Al2SnS4 (Cccm), (010) surface, from the bulk band edges by ML-HSE06 → valence band maximum below the vacuum level 5.7 eV
Y₃IrAl₃BiSi (#174) by ML-r2SCAN → estimated energy gap 0.0 eV
Y2S2(CH2) (R3c), (11-26) surface, from the bulk band edges by ML-r2SCAN → valence band maximum below the vacuum level 5.3 eV
CsTh₂Sb₃ (#164) by ML-r2SCAN → G-modulus 19 GPa
a-As₃₂Se₂₅Te₂₃Sb₂₀ by ML-r2SCAN with HSE06's shift (remark: a learned potential made the glass; this method failed a lab check) → estimated Tauc band gap 0.9 eV
Y2ZnIn3 (Fmmm), (111) surface by ML-RPBE → nitrogen adsorption energy calculated with the RPBE functional -0.9 eV
In₀.₉₃₇₅Ga₀.₀₆₂₅As₀.₆₈₇₅P₀.₃₁₂₅–Zn₀.₉₃₇₅Mg₀.₀₆₂₅Se₀.₂₅Te₀.₇₅ heterointerface, pseudomorphic on InP(001) by ML-HSE06 with spin–orbit coupling (remark: this method failed a lab check) → valence band offset Ev(In₀.₉₃₇₅Ga₀.₀₆₂₅As₀.₆₈₇₅P₀.₃₁₂₅) − Ev(Zn₀.₉₃₇₅Mg₀.₀₆₂₅Se₀.₂₅Te₀.₇₅) 0.1 eV
MgZn₂S₃ (#44), Sc substitutional on Mg by ML-r2SCAN with HSE06 band edges (remark: further charges may be stable) → acceptor ionization energy (0/-) 3.6 eV
(114)-oriented MnZn₈ surface (#139) by ML-r2SCAN → ΔE_H* (r2SCAN) 0.1 eV
(101̄4)-oriented Y₅Pa₅Te₆S₂ surface (#166) by ML-r2SCAN → vacuum work function 3.1 eV
a-Te₅₉B₄₁ by ML-r2SCAN+rVV10 (remark: a learned potential made the glass) → Young's modulus 31 GPa
Ta₆V₁₂Ga₃Os₄Rh₃C₁₂ (#187) by ML-r2SCAN → estimated energy gap 0.0 eV
crystalline OsRu/a-HfO₂ by ML-r2SCAN (remark: a learned potential made the glass) → W_sep (unrelaxed) 1.6 J/m2
YScCu (Pnma), (011) surface by ML-RPBE → *CO adsorption energy ΔE from RPBE -2.6 eV
Mg₄Nb₂O₉ (#60) by ML-PBEsol → estimated energy gap 3.7 eV
delafossite PtCoO₂ (112̄0) deposited on rhombohedral PdCoO₂ (011̄2) by ML-r2SCAN+rVV10 (remark: this method failed a lab check) → work of separation 2.2 J/m2
(001)-oriented K₂Zn₂ZrOS₄ surface (#12) by ML-r2SCAN → valence band maximum below the vacuum level 3.4 eV
(0001)-oriented Hf₂CdN surface (#194) by ML-r2SCAN → surface energy 1.7 J/m2
amorphous ZrO₂-doped Nb₂O₅ (19.8 mol% ZrO₂) by ML-r2SCAN+rVV10 (remark: a learned potential made the glass) → Young's modulus 70 GPa
Hf₃Sc₉Ti₂Sn₂C₁₀ (#166) by ML-r2SCAN → ħω_p 2.7 eV
NaNbO₃–YScO₃ heterointerface, pseudomorphic on SrTiO₃(001) by an ML model of a dielectric-dependent hybrid with spin–orbit coupling (remark: this method failed a lab check) → conduction band offset Ec(YScO₃) − Ec(NaNbO₃) 3.5 eV
Ca₈CdNi₇O₁₆ (#156) by ML-r2SCAN → K0 150 GPa
interface between RuAl (110) and quartz-structured SiO₂ (0001) by ML-r2SCAN+rVV10 with HSE06 band edges → n-type barrier height 2.5 eV
Au (#139), palladium dissolved at low concentration by ML-r2SCAN → solution energy relative to the elemental solute -0.2 eV